Machine-learning estimates, not calculations

R-3m KErTe2(0001)/F-43m GaN(100) interface by ML-predicted r²SCAN+rVV10 => work of separation (WoS) 0.92 J m⁻²
Fd-3m TiW(110) [bcc (110)]/P6_3/mmc CuS(0001) interface by ML-predicted r²SCAN+rVV10 => work of separation (WoS) 4.38 J m⁻²
F-43m AlAs(111)A/R-3m NaHoS2(0001) interface by ML-predicted r²SCAN+rVV10 => work of separation (WoS) 0.74 J m⁻²
I4_1/amd Sn(110)/Cmcm ScGe(010) interface by ML-predicted r²SCAN+rVV10 => work of separation (WoS) 1.44 J m⁻²
I-42d AgAlTe2(110)/I-42m Cu2CdGeTe4(110) interface by ML-predicted r²SCAN+rVV10 => work of separation (WoS) 0.69 J m⁻²
Pnnm Zr2Se(110)/F-43m BeSe(110) interface by ML-predicted r²SCAN+rVV10 (remark: this method failed a lab check: work of separation) => work of separation (WoS) 1.39 J m⁻²
Fm-3m PtIn2(111)/I-42m Ag2ZnSnS4(001) interface by ML-predicted r²SCAN+rVV10 (remark: this method failed a lab check: work of separation) => work of separation (WoS) 0.92 J m⁻²
P6/mmm YB2(11-20)/Fd-3m NdPt2(110) interface by ML-predicted r²SCAN+rVV10 => work of separation (WoS) 3.42 J m⁻²
P6_3/mmc La(0001)/I4_1/a SrWO4(001) interface by ML-predicted r²SCAN+rVV10 (remark: this method failed a lab check: work of separation) => work of separation (WoS) 1.19 J m⁻²
I-4 Ni3P(100) on Pm-3m SrTl(100) by ML-predicted r²SCAN+rVV10 => work of separation (WoS) 2.28 J m⁻²
Pa-3 PdSb2(110) on Pnnm Pd2B(010) by ML-predicted r²SCAN+rVV10 => work of separation (WoS) 2.27 J m⁻²
Im-3m Fe(100)/P6_3/mmc MnSb(10-10) interface by ML-predicted r²SCAN+rVV10 => work of separation (WoS) 2.68 J m⁻²